Neural-network predictions for possibly hypothetical materials (not calculations):

With ML-r2SCAN+rVV10, we obtain for SrSe2Te4 [R-3m, no. 166] an electron effective mass of 0.159 m_e. With ML-DFT-r2SCAN, we obtain for Sr2Nb2O7 [Pmn21, no. 31] an electron effective mass of 1.02 m_e. With ML-DFT-r2SCAN, we obtain for Mg3HfTi2N6 [C2/m] an electron effective mass of 0.47 m_e. With ML-DFT-r2SCAN, we obtain for GaI2 [Pnna, no. 52] an electron effective mass of 0.76 m_e.